# A fitted model's guesses for known or invented materials (not calculations)

ML-HSE06+SOC run on In0.375Al0.25Ga0.375As0.5Sb0.5/In0.8125Al0.1875As on In0.232Ga0.768As(001) finished: estimated second layer's gap = 0.78 eV
ML-HSE06+SOC run on AlP/Al0.3125Ga0.6875P, (001) orientation, at the in-plane lattice constant of GaAs0.75P0.25 finished: estimated second layer's gap = 1.83 eV
ML-HSE06+SOC run on In0.6875Al0.3125P/Al0.0625Ga0.9375As0.625Sb0.375, (001) orientation, at the in-plane lattice constant of In0.125Ga0.875As finished: estimated second layer's gap = 0.91 eV
ML-HSE06+SOC run on Al0.9375Ga0.0625As/GaAs0.0625Sb0.9375, (001) orientation, at the in-plane lattice constant of GaAs finished: estimated second layer's gap = 0.553 eV
ML-HSE06+SOC run on GaAs/ZnSe0.75Te0.25, (110) orientation, at the in-plane lattice constant of ZnSe0.75Te0.25 finished: estimated second layer's gap = 1.97 eV
ML-HSE06+SOC run on Ge/In0.6875Ga0.3125P, (110) orientation, at the in-plane lattice constant of GaAs finished: estimated second layer's gap = 1.67 eV
ML-HSE06+SOC run on InAs/In0.25Al0.75As0.8125P0.1875, (001) orientation, at the in-plane lattice constant of InP finished: estimated second layer's gap = 1.72 eV
ML-HSE06+SOC run on GaP0.5Sb0.5/GaAs0.8125P0.1875, (001) orientation, at the in-plane lattice constant of GaAs finished: estimated second layer's gap = 1.45 eV
ML-HSE06+SOC run on Si0.59375Ge0.40625/Ge0.90625Sn0.09375 on Si0.25Ge0.75(001) finished: estimated second layer's gap = 0.384 eV
ML-HSE06+SOC run on In0.5625Ga0.4375P/In0.5625Al0.4375P, (001) orientation, at the in-plane lattice constant of GaP0.5Sb0.5 finished: estimated second layer's gap = 2.07 eV
ML-HSE06+SOC run on Zn0.5625Cd0.4375S0.75Te0.25/Si0.28125Ge0.65625Sn0.0625, (001) orientation, at the in-plane lattice constant of Ge finished: estimated second layer's gap = 0.82 eV
ML-HSE06+SOC run on Si0.5625Ge0.4375/Si0.5Ge0.5, (001) orientation, at the in-plane lattice constant of Si finished: estimated second layer's gap = 0.77 eV
ML-HSE06+SOC run on In0.9375Al0.0625As0.375P0.625/GaAs0.25Sb0.75, (001) orientation, at the in-plane lattice constant of GaAs finished: estimated second layer's gap = 0.614 eV
ML-HSE06+SOC run on In0.5Ga0.5As0.1875P0.375Sb0.4375/GaAs0.8125P0.1875, (001) orientation, at the in-plane lattice constant of In0.875Al0.125As finished: estimated second layer's gap = 0.408 eV
ML-HSE06+SOC run on AlAs/In0.9375Ga0.0625As0.5P0.5 on InP(001) finished: estimated second layer's gap = 0.85 eV
ML-HSE06+SOC run on In0.1875Al0.125Ga0.6875As/In0.0625Al0.5625Ga0.375As0.3125P0.6875, (001) orientation, at the in-plane lattice constant of GaP0.75Sb0.25 finished: estimated second layer's gap = 1.98 eV
ML-HSE06+SOC run on Al0.125Ga0.875P/In0.75Ga0.25As, (001) orientation, at the in-plane lattice constant of GaAs finished: estimated second layer's gap = 0.496 eV
ML-HSE06+SOC run on GaAs0.9375P0.0625/In0.5Al0.3125Ga0.1875P, (001) orientation, at the in-plane lattice constant of In0.4375Ga0.5625As finished: estimated second layer's gap = 1.84 eV
ML-HSE06+SOC run on Si0.65625Ge0.34375/Si0.1875Ge0.8125, (110) orientation, at the in-plane lattice constant of Ge finished: estimated second layer's gap = 0.85 eV
ML-HSE06+SOC run on GaAs0.3125Sb0.6875/In0.3125Al0.6875As0.9375Sb0.0625, (001) orientation, at the in-plane lattice constant of In0.9375Ga0.0625P finished: estimated second layer's gap = 1.65 eV
ML-HSE06+SOC run on Al0.375Ga0.625P/GaAs, (001) orientation, at the in-plane lattice constant of GaSb finished: estimated second layer's gap = 0.292 eV
ML-HSE06+SOC run on Hg0.25Zn0.75Se0.9375Te0.0625/GaAs0.5625Sb0.4375, (110) orientation, at the in-plane lattice constant of InP finished: estimated second layer's gap = 0.66 eV
ML-HSE06+SOC run on In0.3125Ga0.6875As/GaAs0.75Sb0.25, (110) orientation, at the in-plane lattice constant of AlAs0.8125P0.1875 finished: estimated second layer's gap = 0.92 eV
ML-HSE06+SOC run on Al0.6875Ga0.3125N/In0.1875Al0.8125N, (0001) orientation, at the in-plane lattice constant of ZnO finished: estimated second layer's gap = 3.80 eV
ML-HSE06+SOC run on AlAs0.1875P0.8125/In0.4375Al0.5625As, (001) orientation, at the in-plane lattice constant of InP finished: estimated second layer's gap = 1.55 eV
ML-HSE06+SOC run on In0.375Ga0.625As/In0.25Al0.125Ga0.625As, (001) orientation, at the in-plane lattice constant of InP finished: estimated second layer's gap = 0.83 eV
ML-HSE06+SOC run on In0.375Al0.625P0.9375Sb0.0625/Si0.03125Ge0.96875, (110) orientation, at the in-plane lattice constant of GaAs finished: estimated second layer's gap = 0.70 eV
ML-HSE06+SOC run on InP0.0625Sb0.9375/CdTe, (001) orientation, at the in-plane lattice constant of CdTe finished: estimated second layer's gap = 1.24 eV
ML-HSE06+SOC run on InAs0.875Sb0.125/CdSe0.9375Te0.0625 on InAs(001) finished: estimated second layer's gap = 1.28 eV
ML-HSE06+SOC run on In0.4375Ga0.5625As0.375Sb0.625/ZnS0.75Te0.25 on GaAs(001) finished: estimated second layer's gap = 2.19 eV
ML-HSE06+SOC run on Si0.9375Ge0.0625/Cu, (001) orientation, at the in-plane lattice constant of InP finished: estimated second layer's gap = 1.43 eV
ML-HSE06+SOC run on GaAs0.25P0.75/Al0.9375Ga0.0625P, (001) orientation, at the in-plane lattice constant of GaAs finished: estimated second layer's gap = 1.86 eV